Rough figures, taken from calculations and perturbed at random

Crystal; Case; Functional; Location of ε(+1/0) above the valence band edge [eV]
polar orthorhombic HfO2; yttrium in place of one hafnium atom beside a N_O substitution; approximate HSE06; 1.91